Surrogate-model predictions

Within ML-estimated r2SCAN+rVV10, cubic DyH₂ (111) on an orthorhombic Zr₃AlN (010) substrate is found to have a work per unit area to separate the interface into two free surfaces of 1.96 J/m^2.

Within ML-estimated r2SCAN+rVV10, trigonal Ni₂In₃ (101̄0) on a cubic PbS (111) substrate (remark: this method failed a lab check: work of separation) is found to have a work per unit area to separate the interface into two free surfaces of 1 J/m^2.

Within ML-estimated r2SCAN+rVV10, fcc Al (111) on a tetragonal KAgO (110) substrate (remark: this method failed a lab check: work of separation) is found to have a work per unit area to separate the interface into two free surfaces of 0.8 J/m^2.

Fm-3m GdSb(100) on I4/m Ba2CaWO6(110) was studied in ML-estimated r2SCAN+rVV10 (remark: this method failed a lab check: work of separation), where its work per unit area to separate the interface into two free surfaces equals 1.36 J/m^2.